Estimates for ideal, clean interfaces

crystal; functional; remark; result
Ca3GeO(121)/AlF3(10-14) interface; estimated r2SCAN+rVV10; -; work of separation per unit area 1.1 J/m²
In(101)/PdAs2(111) interface; estimated r2SCAN+rVV10; -; work of separation per unit area 1.7 J/m²
P63/mmc Cr2AlC(0001) on P6222 TaGe2(10-11); estimated r2SCAN+rVV10; -; work of separation per unit area 4 J/m²
TaN-ended ε-Fe2N-type Ta2N(11−21) with a Sn(100) overlayer; estimated r2SCAN+rVV10; this method has passed no lab check, and failed one on pairs that react; interface separation energy 2.4 J/m²